# Values estimated by a neural network (not calculations)

Calculations on Li6NCl3 (Fm-3m) with ML-hybrid DFT (HSE06) yield an estimated band gap of 3.56 eV.

Calculations on CdGaAsSe (P3m1) with ML-hybrid DFT (HSE06) yield an estimated band gap of 0.99 eV.

Calculations on Fe2W3O12 (C222) with ML-hybrid DFT (HSE06) yield an estimated band gap of 3.79 eV.

Calculations on BaBi4Ti4O15 (I4/mmm) with ML-hybrid DFT (HSE06) yield an estimated band gap of 3.13 eV.

With ML-evGW0, we obtain for Y9Ga5S21 (R3) an estimated band gap of 3.75 eV.

Calculations on Tb3Pm9In4S24 (I4/mmm) with ML-HSEsol (remark: 4f levels left out) yield an estimated band gap of 1.78 eV.

Calculations on CaLu2O4 (Fd-3m) with ML-hybrid DFT (HSE06) yield an estimated band gap of 5.37 eV.

With ML-GW (G0W0@r2SCAN), we obtain for La2O2Se (lanthanum oxyselenide) (P-3m1) an estimated band gap of 4.00 eV.

With ML-hybrid DFT (HSE06), we obtain for GaReO5 (Pnma) an estimated band gap of 4.42 eV.

With ML-hybrid DFT (HSE06), we obtain for AgMnGaF6 (P321) an estimated band gap of 3.93 eV.

Calculations on Sr(OH)F (strontium hydroxyfluoride) (Pmn21) with ML-hybrid DFT (HSE06) yield an estimated band gap of 6.43 eV.

Calculations on Cu3Be2O5 (Cmc21) with ML-HSE06+D3 yield an estimated band gap of 2.88 eV.